Predictions of a model fitted to DFT for materials that may not exist (not calculations)

ScHf4S8 in R-3m was studied in ML-DFT-r2SCAN, where its reflectance at the dip equals 8.5 %. Within ML-DFT-r2SCAN, tetragonal Y₃Sc₃Zn₈Ga₈Co₆ in No. 121 is found to have a reflectance at the dip of 49.0 %. tetragonal Fe₁₅AgBi₆PdPt₉ in No. 85 was studied in ML-DFT-r2SCAN, where its reflectance at the dip equals 52.5 %. Within ML-DFT-r2SCAN, monoclinic CdSc₃Pd₈ in No. 12 is found to have a reflectance at the dip of 47.8 %. Within ML-DFT-r2SCAN, rhombohedral MnFe₆Ni in No. 166 is found to have a reflectance at the dip of 49.4 %. SrCa2Ga3 in Cmmm was studied in ML-DFT-r2SCAN, where its reflectance at the dip equals 53.4 %. Sr5ThMg6 in Immm was studied in ML-DFT-r2SCAN, where its reflectance at the dip equals 53.1 %. Within ML-DFT-r2SCAN, CuAgMg2 in I-4m2 is found to have a reflectance at the dip of 66.1 %. cubic Sr₂NiIrCd₆ in No. 225 was studied in ML-DFT-r2SCAN, where its reflectance at the dip equals 38.1 %. Ti2NiPtPd2In2 in P-4m2 was studied in ML-DFT-r2SCAN, where its reflectance at the dip equals 42.9 %. Within ML-r2SCAN+rVV10, orthorhombic Nb₅Tl₅Te₄PtSe₈ in No. 38 is found to have a reflectance at the dip of 36.5 %. Within ML-DFT-r2SCAN, orthorhombic Sc₂AlSn₂ in No. 71 is found to have a reflectance at the dip of 46.8 %. orthorhombic BaMnGe₂ in No. 63 was studied in ML-DFT-r2SCAN, where its reflectance at the dip equals 39.8 %. orthorhombic ScNi₄Ir₃ in No. 47 was studied in ML-DFT-r2SCAN, where its reflectance at the dip equals 61.6 %. Within ML-DFT-r2SCAN, PdAuZn2 in P4/mmm is found to have a reflectance at the dip of 37.0 %. Within ML-r2SCAN+rVV10, Rb4Tl3Br10 in I4/mmm is found to have a reflectance at the dip of 3.3 %. La6Sc23C in Fm-3m was studied in ML-DFT-r2SCAN, where its reflectance at the dip equals 51.1 %. Within ML-DFT-r2SCAN, Ca6Yb2Ni3PtAu4 in P4/mmm is found to have a reflectance at the dip of 52.3 %. monoclinic WBiS₄ in No. 12 was studied in ML-r2SCAN+rVV10, where its reflectance at the dip equals 31.1 %. tetragonal Sc₂YAg₃ in No. 99 was studied in ML-DFT-r2SCAN, where its reflectance at the dip equals 38.5 %. Within ML-DFT-r2SCAN, Ca6LaMgZn5Cu9Si2 in P-3m1 is found to have a reflectance at the dip of 48.1 %. cubic Mg₂RuSn in No. 225 was studied in ML-DFT-r2SCAN, where its reflectance at the dip equals 41.4 %. rhombohedral ScHfSiTe in No. 160 was studied in ML-DFT-r2SCAN, where its reflectance at the dip equals 37.6 %. Within ML-DFT-r2SCAN, orthorhombic Sc₃Ga₄Sn₄ in No. 71 is found to have a reflectance at the dip of 61.9 %.